# Output of a DFT surrogate for known or invented materials (not first-principles results)

With ML-r²SCANh, we obtain for MnBe2Te3 (Pmmm) an estimated band-gap energy of 2.0 eV.
With ML-r²SCAN+rVV10, we obtain for amorphous Hf0.69Te0.31O2 (remark: a learned potential made the glass) a Young's modulus (Y) of 98 GPa.
With ML-r2SCAN, we obtain for Y2BiInO7 (P-1) (remark: without LO-TO splitting) a highest-frequency Γ mode without LO–TO splitting of 669 cm⁻¹.
Calculations on Pt3Sn(111) on fluorite-type CaF2(111) with ML-r²SCAN+rVV10 (remark: this method failed a lab check) yield a separation work of 0.5 J/m².
Calculations on Hf5Si3/6H-SiC(0001) with ML-r²SCAN with HSE06 band edges (remark: this method failed a lab check) yield an Ec − EF at the interface of 0.7 eV.
Calculations on amorphous Ge20Si17Ga7Te56 with ML-r²SCAN+D3 (remark: a learned potential made the glass) yield an estimated Eg excluding tail states of 1.2 eV.
With ML-r²SCAN+rVV10, we obtain for amorphous Ta0.74Ti0.19Si0.07O2.37 (remark: a learned potential made the glass) a ΔEf of -3.1 eV per atom.
With ML-HSE06+SOC, we obtain for InAs0.125P0.875/Zn0.6875Cd0.3125Se on InP(110) (remark: this method failed a lab check) a conduction band discontinuity ΔEc (positive if higher in Zn0.6875Cd0.3125Se) of 0.0 eV.
Calculations on Bi4V2O11 (P2_1/c) with ML-HSE06 yield an estimated band-gap energy of 3.5 eV.
With ML-r²SCAN+rVV10, we obtain for BaNiPuTe3 (Cmcm) a ΔHf of -1.3 eV per atom.
Calculations on AgNbO4 (P-1) with ML-r2SCAN yield an effective hole mass of 2.2 m0.
With ML-r²SCAN with HSE06 band edges, we obtain for N_O in Bi3SbO7 (P-1) (remark: further charges may be stable) a (0/+) level relative to the valence band maximum of 0.6 eV.
With ML-r2SCAN, we obtain for Sc2CuAl3 (Pm-3m) an estimated band-gap energy of 0.0 eV.
With ML-HSE06, we obtain for NbV2Se4N3 (P2_1/m) an estimated band-gap energy of 0.0 eV.
Calculations on amorphous Y0.56K0.35Si0.09O1.2 with ML-r²SCAN+rVV10 (remark: a learned potential made the glass) yield a mass density of 4.1 g/cm^3.
Calculations on the Ir(111)/single-layer MoSSe (S side down) contact with ML-r²SCAN+rVV10 with HSE06 band edges (remark: this method failed a lab check) yield an Ec − EF at the interface of 0.7 eV.
Calculations on Be on Cd's site in BeCd3Te4 (I-42m) (in the growth that favours it most) with ML-r²SCAN+rVV10 with HSE06 band edges (remark: further charges may be stable) yield a defect formation energy with EF halfway between the VBM and CBM of 0.2 eV.
With ML-r2SCAN, we obtain for a neutral O vacancy in CoO (P-6m2) (O-rich) a defect formation energy of 3.8 eV.
With ML-r²SCAN+rVV10, we obtain for amorphous Te0.5Sb0.21Si0.21Se0.08 (remark: a learned potential made the glass) a mass density of 4.9 g/cm^3.
With ML-HSE06, we obtain for Dy on Sr's site in SrZnPF (P4/nmm) (remark: further charges may be stable; 4f levels left out) a (0/+) level relative to the valence band maximum of 1.7 eV.
With ML-r²SCAN+rVV10, we obtain for the WOBr4 (110) surface (I4) an ionization energy of 7.1 eV.
With ML-r2SCAN, we obtain for the La3CuIn3 (010) surface (C2/m) an E_vac − EF of 3.4 eV.
Calculations on the YPd4Rh6Au2 (10-10) surface (P-3) with ML-r2SCAN yield a N adsorption energy (r2SCAN) of -0.5 eV.
With ML-r2SCAN, we obtain for Hf and W on each other's sites in Hf7WN8 (Fm-3m) (charge: 0) a site-exchange energy for two neighboring atoms of -0.3 eV.